rhombohedral GeTe(11-20) on tetragonal CuInS2(101) by ML-r2SCAN+rVV10 with HSE06 band edges → hole barrier from GeTe into CuInS2 0.76 eV
a-Si24.5Mg5.6Nb4.1B3O50.3N12.6 by ML-r2SCAN+rVV10 (remark: a learned potential made the glass) → formation energy -2.50 eV atom⁻¹